ordered BaTe0.5Se0.5 (P3m1, no. 156) was studied in ML-r²SCAN+rVV10 and r²SCAN, where its largest harvesting figure equals 0.37 GPa.
Within ML-r²SCAN with HSE06 band edges, the strontium vacancy in SrZnAsF (P4/nmm, no. 129) (at the allowed chemical potentials that minimize its formation energy) (remark: further charges may be stable) is found to have a formation energy with Fermi level at valence band top (charge -1) of 2.51 eV.